# Output of a DFT surrogate (not first-principles results)

Pd(111)/rutile-structured MgF2(100) by ML-r2SCAN+rVV10 with HSE06 band edges -> n-type Schottky barrier height 3.25 eV
amorphous Mg41Al24Si19P16 oxide by ML-r2SCAN with HSE06's shift (remark: a learned potential made the glass; this method failed a lab check) -> estimated optical band gap E_g from the Tauc plot 5.99 eV
interface between a-Nb0.6Y0.4O1.8N0.2 and GaN by ML-r2SCAN with hybrid band edges (remark: a learned potential made the glass; this method failed a lab check) -> electron barrier height 0.79 eV
Y2ZnO4 [C2/m], (111) surface, from the bulk band edges by ML-HSE -> VBM depth below vacuum 6.41 eV
Hf2GeN4 [P21/m] by ML-r²SCAN -> electronic part of the relative permittivity at the r²SCAN level 7.52
melt-quenched amorphous As51Sb12Se37 by ML-r2SCAN+D3 (remark: a learned potential made the glass) -> energy of formation 0.02 eV per atom
KCrP2S7 [#5], neutral Cr vacancy defect (Vac_Cr), Cr-rich by ML-r²SCAN -> formation energy E_f 5.14 eV
MgHgSn2P4 [#82] by ML-HSE -> estimated energy band gap 1.33 eV
amorphous Se62Ca26Zn12 oxide by ML-r²SCAN (remark: a learned potential made the glass) -> static dielectric constant 9.4
Pnma SrHfO3(001) on Fm-3m SrO(100) by ML-r2SCAN+rVV10 (remark: this method failed a lab check) -> separation work 0.96 J m⁻²
melt-quenched amorphous 21.6Ta2O5·39.2ZrO2·25.7MgO·13.5La2O3 by ML-r²SCAN (remark: a learned potential made the glass) -> static dielectric constant 20.8
CaSr2Br6 [#164] by ML-HSE -> estimated energy band gap 5.53 eV
In0.8125Al0.1875P0.8125Sb0.1875/GaSb0.875As0.125, strained to GaSb (001) by ML-HSE06+SOC (remark: this method failed a lab check) -> conduction band lineup (second layer measured from the first layer) 0.12 eV
Sn7PuO16 [#107] by ML-r²SCAN -> incompressibility 204 GPa
Sb6IrAl [#200] by ML-r²SCAN -> ΔH_f -0.16 eV per atom
Lu2ScSeClO6 [#2] by ML-r2SCAN+U -> shear modulus 35.3 GPa